Estimates for ideal, clean interfaces

[ML-estimated r²SCAN+rVV10] Pm-3m CsPbBr3(110) on P42/mnm RuIn3(101): interfacial work of separation = 0.65 J m⁻²
[ML-estimated r²SCAN+rVV10] magnesium silicon nitride (010)/t-HfO₂(001) junction: interfacial work of separation = 3 J m⁻²
[ML-estimated r²SCAN+rVV10] PtCoO₂(0001)/Cs₂P₃(001) junction (remark: this method failed a lab check: work of separation): interfacial work of separation = 1.12 J m⁻²
[ML-estimated r²SCAN+rVV10] R-3m PtCoO2(01-12) on I4/mcm TlInSe2(211) (remark: this method failed a lab check: work of separation): interfacial work of separation = 0.98 J m⁻²
[ML-estimated r²SCAN+rVV10] Fd-3m SrPd2(110) on Fm-3m YP(100): interfacial work of separation = 1.93 J m⁻²
[ML-estimated r²SCAN+rVV10] palladium monogermanide (101)/KSmS₂(10-14) junction (remark: this method failed a lab check: work of separation): interfacial work of separation = 0.84 J m⁻²
[ML-estimated r²SCAN+rVV10] titanium trialuminide (001)/Co₂FeAl(110) junction: interfacial work of separation = 3.85 J m⁻²
[ML-estimated r²SCAN+rVV10] indium(101) on molybdenum disilicide (110) (remark: this method has passed no lab check, and failed one on pairs that react): interfacial work of separation = 1.64 J m⁻²
[ML-estimated r²SCAN+rVV10] Ce(111) on YAlO3(100) (orthorhombic perovskite structure) (remark: this method failed a lab check: a work of adhesion's change between two substrates): interfacial work of separation = 1.87 J m⁻²
[ML-estimated r²SCAN+rVV10] triiron silicide (111)/AuSn₄(001) junction: interfacial work of separation = 2.74 J m⁻²
[ML-estimated r²SCAN+rVV10] platinum(111)/indium borate (10-14) junction (remark: this method failed a lab check: work of separation): interfacial work of separation = 1.19 J m⁻²
[ML-estimated r²SCAN+rVV10] P63/mmc Zn(0001) on I4/mmm TiAl3(001): interfacial work of separation = 2.55 J m⁻²
[ML-estimated r²SCAN+rVV10] zirconium disilicide (021)/tantalum monoboride (111) junction: interfacial work of separation = 3.39 J m⁻²
[ML-estimated r²SCAN+rVV10] P6/mmm ZrB2(10-11) on P63/mmc Mg(0001): interfacial work of separation = 2.14 J m⁻²
[ML-estimated r²SCAN+rVV10] osmium(0001)/Hf₃AlN(001) junction: interfacial work of separation = 4.83 J m⁻²
[ML-estimated r²SCAN+rVV10] Ti₃AlN(110)/potassium hydride (100) junction (remark: this method failed a lab check: work of separation): interfacial work of separation = 1.28 J m⁻²
[ML-estimated r²SCAN+rVV10] SrNbO₃(010)/iridium triphosphide (100) junction (remark: this method failed a lab check: work of separation): interfacial work of separation = 1.93 J m⁻²
[ML-estimated r²SCAN+rVV10] Pm-3m CoAl(110) on Fm-3m LiCl(100) (remark: this method failed a lab check: work of separation): interfacial work of separation = 0.25 J m⁻²
[ML-estimated r²SCAN+rVV10] Pm-3m PbTiO3(110) on Pa-3 PtP2(100): interfacial work of separation = 1.26 J m⁻²
[ML-estimated r²SCAN+rVV10] titanium aluminide (101)/hafnium diselenide (0001) junction (remark: this method failed a lab check: work of separation): interfacial work of separation = 0.93 J m⁻²
[ML-estimated r²SCAN+rVV10] strontium(0001)/ThIr₅(10-10) junction: interfacial work of separation = 2.98 J m⁻²
[ML-estimated r²SCAN+rVV10] P4/mbm YB4(100) on P21/m Pt6Si5(001): interfacial work of separation = 2.99 J m⁻²
[ML-estimated r²SCAN+rVV10] P63/mmc NiSb(10-10) on P-3m1 ZrTe2(0001): interfacial work of separation = 0.35 J m⁻²
[ML-estimated r²SCAN+rVV10] aluminum fluoride (10-14)/lithium hexafluorozirconate (10-10) junction: interfacial work of separation = 0.97 J m⁻²